Al4LaNiSi2 (P4/mmm) | ML-DFT (r2SCAN) | ε1 at 633 nm 5
GeNi8P2 (Cm) | ML-DFT (r2SCAN) | ε1 at 633 nm -3
Co2Ga3Sc2 (C2/m) | ML-DFT (r2SCAN) | ε1 at 633 nm 3
As4ErSbSc4 (I4/m) | ML-DFT (r2SCAN) | ε1 at 633 nm 9
Co8CuIr4Sb2Sc2 (P4mm) | ML-DFT (r2SCAN) | ε1 at 633 nm 1
Rh3Si5Zn (C2/c) | ML-DFT (r2SCAN) | ε1 at 633 nm -4
Ca4In6GaSi2Ge3 (P-42m) | ML-DFT (r2SCAN) | ε1 at 633 nm -1
C6Ge4Ni2Sc3Ti6 (P63mc) | ML-DFT (r2SCAN) | ε1 at 633 nm 4
BaTe3Ti (P63/mmc) | ML-r2SCAN+rVV10 | ε1 at 633 nm 7
Sn3Y3Zr2 (P63/mcm) | ML-DFT (r2SCAN) | ε1 at 633 nm 5
MnAl3Ag15PtAu (C2/m) | ML-DFT (r2SCAN) | ε1 at 633 nm -14
Ti2WRu5B2 (P4/mbm) | ML-DFT (r2SCAN) | ε1 at 633 nm 22
Cu4In2MgSc (P4/mmm) | ML-DFT (r2SCAN) | ε1 at 633 nm -9
La3Pt2Sn4 (C2/m) | ML-DFT (r2SCAN) | ε1 at 633 nm 4
F12K3Zn4 (Im-3m) | ML-r2SCAN+U | ε1 at 633 nm 1
AsGaMg2Pd8Zn3 (I4mm) | ML-DFT (r2SCAN) | ε1 at 633 nm -7
In9Sn3Ge2Pt6 (P-3m1) | ML-DFT (r2SCAN) | ε1 at 633 nm -6
AsPtTaTi (P4mm) | ML-DFT (r2SCAN) | ε1 at 633 nm 1
Ag2PtY5Zn2 (P3m1) | ML-DFT (r2SCAN) | ε1 at 633 nm -5
Cd3Tm (Cmcm) | ML-DFT (r2SCAN) | ε1 at 633 nm -8
MgAgIn (Ibam) | ML-DFT (r2SCAN) | ε1 at 633 nm -21
Ca2In3MgRh4 (P-4m2) | ML-DFT (r2SCAN) | ε1 at 633 nm -7
Cu2LaS (P63/mmc) | ML-DFT (r2SCAN) | ε1 at 633 nm 2
BaBi (P-62m) | ML-DFT (r2SCAN) | ε1 at 633 nm 10
BaGa6Ni4 (P-6m2) | ML-DFT (r2SCAN) | ε1 at 633 nm -9
Ag2Ba6MgS3 (C2/m) | ML-r2SCAN+rVV10 | ε1 at 633 nm 0
C3Hf2Sc2 (C2/m) | ML-DFT (r2SCAN) | ε1 at 633 nm 6
As2BiCu (I-42d) | ML-r2SCAN+rVV10 | ε1 at 633 nm 3
IrLa2Ni (Amm2) | ML-DFT (r2SCAN) | ε1 at 633 nm 0
PtZn3 (P63/mmc) | ML-DFT (r2SCAN) | ε1 at 633 nm -14
B2Ru3Y (P6/mmm) | ML-DFT (r2SCAN) | ε1 at 633 nm -4
CuHg2GaSe4 (P4/nmm) | ML-DFT (r2SCAN) | ε1 at 633 nm 9